ML-r2SCAN gives Pt$_{4}$CuFe in No. 97 an ε$_{2}$^inter(1.5 eV) of 39.0.
ML-r2SCAN predicts that Ta$_{3}$Nb$_{3}$Fe$_{4}$AgW in No. 123 has an ε$_{2}$^inter(1.5 eV) of 33.8.
ML-r2SCAN predicts that Sc$_{2}$MnB$_{6}$ in No. 191 has an ε$_{2}$^inter(1.5 eV) of 19.5.
ML-r2SCAN predicts that Th$_{2}$Pd$_{6}$Ge in No. 225 has an ε$_{2}$^inter(1.5 eV) of 15.0.